Estimated by a model fitted to DFT

At the surrogate r2SCAN+rVV10 level, Pt2Ge3(001) [Pnma] covered by Co2FeAl(110) [Fm-3m] shows a work of separation of 2.84 J/m².
According to surrogate r2SCAN+rVV10, Fd-3m LiGa(110) on P4mm PbTiO3(100) (remark: this method failed a lab check: work of separation) has a work of separation of 1.21 J/m².
At the surrogate r2SCAN+rVV10 level, Nb3Te(110) [Pm-3n] covered by Zr2Se(100) [Pnnm] shows a work of separation of 2.6 J/m².
According to surrogate r2SCAN+rVV10, P6222 NbSi2(0001) on P-3m1 TiTe2(0001) has a work of separation of 1.03 J/m².